Estimated by a model fitted to DFT

ML-r2SCAN+rVV10 predicts that the bcc Na(100)/cubic RbCl(100) interface (remark: this method failed a lab check: work of separation) has an interfacial work of separation of 0.13 J/m^2. ML-r2SCAN+rVV10 predicts that Pm-3n W(100) on R-3m PdCoO2(01-15) has an interfacial work of separation of 4.51 J/m^2. ML-r2SCAN+rVV10 predicts that the anti-Ruddlesden–Popper Ca₄Bi₂O(001)/cubic MgS(100) interface has an interfacial work of separation of 0.45 J/m^2. ML-r2SCAN+rVV10 predicts that the bcc Mo(110)/cubic ZrO₂(110) interface (remark: this method failed a lab check: work of separation) has an interfacial work of separation of 2 J/m^2. ML-r2SCAN+rVV10 gives the hexagonal TaSi₂(101̄0)/fcc Cu(111) interface an interfacial work of separation of 3.03 J/m^2. ML-r2SCAN+rVV10 predicts that the cubic LuRh₂(110)/cubic LaZn(100) interface has an interfacial work of separation of 3.67 J/m^2. ML-r2SCAN+rVV10 predicts that the hexagonal Sm(0001)/orthorhombic PdSi(101) interface has an interfacial work of separation of 3.05 J/m^2. ML-r2SCAN+rVV10 predicts that the orthorhombic MoP₂(010)/orthorhombic Ba₂ZnAs₂(110) interface (remark: this method failed a lab check: work of separation) has an interfacial work of separation of 0.83 J/m^2. ML-r2SCAN+rVV10 predicts that I41md NbP(101) on Pm-3m SrMg(110) has an interfacial work of separation of 2.54 J/m^2. ML-r2SCAN+rVV10 gives the bcc W(110)/cubic PbTe(110) interface (remark: this method failed a lab check: work of separation) an interfacial work of separation of 1.92 J/m^2. ML-r2SCAN+rVV10 predicts that the rhombohedral CaSnF₆(112̄0)/monoclinic Ga₄GeO₈(201̄) interface has an interfacial work of separation of 1.29 J/m^2. ML-r2SCAN+rVV10 gives the hexagonal Hf₅Si₃(101̄0)/tetragonal VNi₃(101) interface an interfacial work of separation of 5.17 J/m^2. ML-r2SCAN+rVV10 gives P63/mmc Cd(10-11) on F-43m ZnTe(110) (remark: this method failed a lab check: work of separation) an interfacial work of separation of 0.7 J/m^2. ML-r2SCAN+rVV10 predicts that the tetragonal Hf₅Te₄(110)/cubic Si(110) interface (remark: this method failed a lab check: work of separation) has an interfacial work of separation of 1.39 J/m^2. ML-r2SCAN+rVV10 gives Fm-3m YH2(111) on P-3m1 PtSe2(0001) an interfacial work of separation of 1.66 J/m^2. ML-r2SCAN+rVV10 predicts that P-43m Cu3TaS4(110) on P63mc GaN(11-20) has an interfacial work of separation of 0.87 J/m^2. ML-r2SCAN+rVV10 gives the cubic LaTe(100)/orthorhombic BaPd(010) interface an interfacial work of separation of 0.77 J/m^2. ML-r2SCAN+rVV10 gives the tetragonal NbAs(001)/cubic ScAs(100) interface an interfacial work of separation of 2.77 J/m^2. ML-r2SCAN+rVV10 predicts that the bcc Li(100)/α-GaGeTe(0001) interface (remark: this method failed a lab check: work of separation) has an interfacial work of separation of 1.5 J/m^2. ML-r2SCAN+rVV10 predicts that the D0a TaNi₃(010)/c-BN(110) interface (remark: this method failed a lab check: work of separation) has an interfacial work of separation of 2.45 J/m^2. ML-r2SCAN+rVV10 predicts that the cubic LaZn(110)/TiSi₂(021) (Cmcm) interface has an interfacial work of separation of 2.51 J/m^2. ML-r2SCAN+rVV10 predicts that the γ′-Cu₃Al(001)/enargite-type Cu₃PSe₄(110) interface (remark: this method failed a lab check: work of separation) has an interfacial work of separation of 1.05 J/m^2. ML-r2SCAN+rVV10 gives the cubic BP(111)B/rhombohedral RbLaO₂(0001) interface an interfacial work of separation of 0.63 J/m^2. ML-r2SCAN+rVV10 predicts that the hexagonal Zn(101̄0)/tetragonal Sn(101) interface has an interfacial work of separation of 1.05 J/m^2.